Approximate values from a learned model for materials that may not exist:

Calculations on rubidium interstitial migration in RbInSe2 (rubidium indium diselenide) (space group I-42d) (ion charge: 1, path: the easiest) with ML-HSE06 on a learned potential's paths yield an activation energy for migration of 0.15 eV.
Calculations on the AlSiZr4(001) surface (space group I422) with ML-r2SCAN yield a work function φ of 4.15 eV.
Calculations on the (100) surface of MgZn3Se4 (space group P-43m) (from the bulk band edges) with ML-r2SCAN yield a VBM depth below vacuum of 5.84 eV.
Calculations on YPt2(110) [Fd-3m] on a SiGe(110) [F-43m] substrate with ML-r2SCAN+rVV10 with HSE06 band edges (remark: this method failed a lab check) yield an electron barrier height of 0.80 eV.